Estimates, from a fitted model

For each compound: ML-estimated bandgap [electronvolts]; ML-estimated room-temperature thermal conductivity [W/(m K)]; ML-estimated Debye temperature [K]; ML-estimated high-frequency dielectric constant; ML-estimated volume modulus [GPa]
CeN0.08Te0.92Cl: 1.91, 0.98, 217, 6.1, 54
BaGa2Sn0.97Si0.03S6: 2.93, 0.84, 251, 5.2, 38
Ca2Cd0.9Zn0.1As2: 1.42, 1.43, 286, 9.3, 51
O5P0.6V1.4: 2.36, 3.68, 458, 4.51, 55
LiGd5S8: 2.57, 1.30, 280, 7.0, 75
Ba3Ho2(AsS4)4 [Pbcn]: 2.43, 0.92, 229, 5.3, 32
GaSiTe: 1.47, 10.8, 234, 9.9, 36
LaSb7O19: 3.75, 4.01, 416, 3.88, 130
rhombohedral K7NbS6Br24 [R-3]: 2.08, 0.52, 131, 4.05, 11
GaAs0.34P0.66: 2.08, 25.7, 401, 9.6, 80
CuZn2AlS4: 3.21, 4.25, 360, 5.2, 90
KSc5SrO9: 5.15, 3.07, 556, 3.85, 130
Na2CdSiSe4: 2.72, 0.76, 201, 5.2, 31
ZnIn2As2Se7: 1.65, 0.78, 188, 8.2, 28
Cu2GeSe0.58S2.42: 1.55, 1.43, 302, 9.3, 77
Ca8N3Cl7: 3.32, 2.79, 359, 3.41, 48
Si0.05Ge0.95V4Se4S4: 0.34, 1.69, 310, 12.3, 73
In3BiSe6: 1.18, 0.65, 178, 10.6, 32
Hg3Bi2(SF4)2 [C2/m]: 3.50, 0.64, 177, 4.06, 41
NaBr0.95I0.05: 6.62, 1.83, 212, 2.62, 20
SnN4: 2.83, 14.5, 390, 5.2, 58
Ba1.724F0.1224H2.3247Cl: 3.52, 1.77, 246, 3.71, 32
SrGa2SiS6: 3.64, 0.96, 298, 5.1, 46
Cs0.9K0.1VBaO4: 3.85, 1.32, 252, 3.21, 42
Li0.75K2.25LaAs2: 1.07, 1.19, 227, 7.1, 28
Ga4Te5: 1.14, 1.78, 188, 9.1, 30
Ba2MgP2: 1.37, 1.22, 239, 7.6, 40
RbSb0.5Bi0.5Te2: 0.40, 0.481, 153, 12.1, 25
La2.61Ba0.39Cu3O7.1: 1.62, 2.32, 400, 6.2, 130
Zn3CoSe4: 2.25, 3.89, 263, 6.3, 61
Cu2.05Mn0.9604V0.0196Sn0.99Se4: 1.24, 2.14, 220, 9.5, 57
TmAg3Pd3Se9: 0.66, 0.66, 177, 12.2, 58